ML-r²SCAN+rVV10 with HSE06 band edges predicts that the AlPO$_4$(10−12)/TiAl(101) interface has an electron injection barrier of 2.55 eV.

ML-r²SCAN+rVV10 with HSE06 band edges predicts that a Ca$_2$Sn(100) (Pnma)/ZnSiO$_3$(100) (C2/c) junction has a valence band lineup (film measured from the substrate) of 4.93 eV.

ML-HSE06 with spin–orbit coupling predicts that the junction between Al$_{0.4375}$In$_{0.5625}$As and Al$_{0.125}$Ga$_{0.875}$As$_{0.8125}$Sb$_{0.1875}$ on a (001) In$_{0.625}$Al$_{0.375}$As substrate (remark: this method failed a lab check) has a valence band lineup (first layer measured from the second layer) of -0.48 eV.

ML-r²SCAN+rVV10 gives the SiO$_2$(001) (P4$_1$2$_1$2)/TiAlN$_2$(001) (P4/mmm) [rock salt (100)] interface (remark: this method failed a lab check) an ideal work of separation of 2.69 J/m2.

ML-DFT (r2SCAN) predicts that a dilute Mn dopant in hexagonal Ti [P6$_3$/mmc, #194] has a solution enthalpy referenced to the pure solute element of 0.12 eV.

ML-BEEF-vdW, on RPBE's structures predicts that the (100) facet of cubic SrFeO$_3$ [Pm-3m, #221] has a ΔE$_{ads}$ of H* (DFT, BEEF-vdW) of -1.30 eV.

ML-DFT (r2SCAN) predicts that amorphous HfO$_2$ with an Au$_3$Pd metal gate (remark: a learned potential made the glass) has a W$_{sep}$ (unrelaxed) of 0.68 J/m2.

ML-r²SCAN+rVV10 gives anticotunnite Cs$_2$S a modulus of elasticity in shear of 6.5 GPa.

ML-DFT (r2SCAN) gives tetragonal LaBi$_2$O$_4$I [P4/mmm, #123] a hole effective mass m$_h$* of 0.88 m_0.

ML-r²SCAN+U predicts that rhombohedral Mn$_2$(WO$_4$)$_3$ [R-3, #148] (remark: without LO-TO splitting) has a highest phonon wavenumber at q = 0 (without LO–TO splitting) of 1015 cm-1.

ML-HSE06 with spin–orbit coupling predicts that the junction between GaN and Al$_{0.8125}$In$_{0.1875}$N on a (0001) Mg$_{0.1875}$Zn$_{0.8125}$O substrate (remark: this method failed a lab check) has a conduction band lineup (second layer measured from the first layer) of 0.39 eV.

ML-r²SCAN+rVV10 with HSE06 band edges gives the Sb$_2$O$_3$(100)/Cu(111) interface an electron injection barrier of 1.13 eV.